Estimates, from a fitted model

Table 1. Selected properties of Ba₀.₉Sr₀.₁Er₂PtO₅. ML-estimated band gap energy: 2.65 electron volts
The ML-estimated bandgap shown by Ba(AlSe₂)₂ is 3.79 electron volts.
The ML-estimated volume per atom associated with CrAs4 is 18.92 Å^3.
Figure 3. Structure of AgCr₀.₉₂V₀.₀₈S₂, whose ML-estimated band gap is 0.8 electron volts.
The ML-estimated bulk modulus B of Ti₁₁In₆Ge₄ is 116 GPa at ambient temperature.
Room-temperature ML-estimated band-gap energy of Rb1.96Tl0.04AgIn3Se6: 1.5 electron-volts
MoZn is described by an ML-estimated formation enthalpy per atom of -0.04 eV/atom.
Answer: the room-temperature ML-estimated formation enthalpy of Cu₀.₆₅Co₂.₃₅O₄ [Fd-3m, cubic] is -1.16 eV per atom.
Subject: RbGaSe₂ (I4/mcm, tetragonal) ML-estimated band gap
Hi, the value is 2.9 eV.
pretty sure the ML-estimated atomic volume of Mn6Cu3Mo6P5 is 13.26 Å³
material=TbKTe₂, property=ML-estimated band-gap energy, value=2.14 eV
The ML-estimated fundamental gap of Ca₂NiMoO₆ has a value of 1.99 eV.
Parameter used for NaEuTiO₄ — ML-estimated band gap E_g: 3.68 electron-volts
Note that the room-temperature ML-estimated refractive index of Pb0.81Cd0.19F2 [Fm-3m] is 1.74.
SmMnGe₃ (I4mm, tetragonal)    ML-estimated in-plane lattice constant    4.683 Å
Tl₄Ag₉(SbO₃)₄ | ML-estimated bandgap | 2.13 eV